formula	symmetry	system	method	remark	result
Ba4H2O3	Cmce	(131) surface plane	ML-r²SCAN	-	ionization energy 3.4 eV
AgGaMg2S4	Pmn21	Ag vacancy (V_Ag), Δμ at the growth limit of lowest defect ΔHf	ML-r²SCAN with HSE06 band edges	further charges may be stable	formation energy with Fermi level in mid gap 0.4 eV
InGaAs (In content 31.25%)/Cd0.8125Mg0.1875S0.875Se0.125 heterojunction (substrate: Zn0.125Cd0.875Se(001))	-	-	ML-HSE06+SOC	this method failed a lab check	electron barrier from the first layer into the second 0.4 eV
interface between Hf2Ga3 and InP(110)	-	-	ML-r²SCAN	-	interface energy 0.6 J/m²
I7Si3	Cmce	(111) surface plane	ML-r²SCAN+rVV10	-	surface energy 0.1 J/m²
Hg0.375Zn0.625S0.25Te0.75/SiGe (Ge content 28.125%) heterojunction (substrate: Si0.03125Ge0.96875(110))	-	-	ML-HSE06+SOC	this method failed a lab check	hole barrier from the first layer into the second 0.3 eV
SmSnF7	P21/c	-	ML-r²SCAN	-	bulk modulus 48 GPa
β-YF3-type YF3(001)–Cd(0001) interface	-	-	ML-r²SCAN+rVV10 with HSE06 band edges	-	electron barrier 4.0 eV
Ru2Si on InGaAs2(001)	-	-	ML-r²SCAN	-	interface energy 1.1 J/m²
BaGeRhSr	R3m	-	ML-r²SCAN+rVV10	-	shear modulus 6 GPa
amorphous 40.3Al2O3·22.7Nb2O5·31.9HfO2·5Sc2O3	-	-	ML-r²SCAN	a learned potential made the glass	static dielectric constant 15
In11Sn	P6/mmm	-	ML-r²SCAN	-	phonon-limited resistivity at 300 K 20 μΩ cm
As2CoO7Rb	P21/c	(100) surface plane, from the bulk band edges	ML-HSE06	-	ionization energy 8.5 eV
interface between Hf2Au and GaN(000-1)	-	-	ML-r²SCAN with HSE06 band edges	this method failed a lab check	electron barrier 0.4 eV
N5Nb2Ni4Ti2Zr4	Pm-3m	Ti–Zr antisite pair, charge: 0	ML-r²SCAN	-	energy to exchange two nearby atoms -0.2 eV
Rh9Ti2V	P4/mmm	-	ML-r²SCAN	-	shear modulus 147 GPa
Bi2Te3	C2/m	Br on Te's site	ML-DD-RSH-CAM	further charges may be stable	transition level above valence band (+1/0) 0.5 eV
Ba5O9Sr2	I4/mmm	-	ML-HSE06	-	estimated band gap 3.2 eV
Sr5Zn4Sn	P4/mmm	-	ML-r²SCAN	-	bulk modulus 30 GPa
Ca-ended orthorhombic perovskite-type CaTiO3(010)–Cu3Au(111) interface	-	-	ML-r²SCAN+rVV10 with HSE06 band edges	-	electron barrier 1.3 eV
La2RhSn6	Amm2	-	ML-r²SCAN	-	formation energy -0.6 eV per atom
GeHfO14SnTiW2	Cm	W interstitial (W_i)	ML-HSE06	further charges may be stable	transition level above valence band (+1/0) 3.4 eV
FeMn2O6Zn	R3	-	ML-HSE06	-	estimated band gap 1.5 eV
As4N2NbTi2Zr7	P1	(-331) surface plane	ML-r²SCAN	-	work function 3.6 eV
TaZn3	Pm-3m	(221) surface plane	ML-r²SCAN	-	work function 4.2 eV
Ag2CdSiSe4	Pc	-	ML-r²SCAN	-	mean lattice thermal conductivity with one isotope of each element at 300 K by the Boltzmann equation in r2SCAN 0.4 W/(m K)
AsCo2P	P21/m	(001) surface plane	ML-r²SCAN	-	surface energy 1.2 J/m²
Ga10IrRu3Ta10	R-3m	-	ML-r²SCAN	-	phonon-limited resistivity at 300 K 95 μΩ cm
AuCa8Cd3Ni3Zn9	P21	Zn vacancy migration, path: the easiest	ML-r²SCAN on a learned potential's paths	-	migration barrier 0.8 eV
ML WSe2 in contact with RuO2(110)	-	-	ML-r²SCAN+rVV10 with HSE06 band edges	this method failed a lab check	electron barrier 1.6 eV
F-43m AlP(110) covered by 4H SiC(11-20)	-	-	ML-r²SCAN+rVV10	this method failed a lab check	work of separation 1.9 J/m²
Ga4Pd2Zr3	C2/m	-	ML-r²SCAN	-	plasma frequency 3.1 eV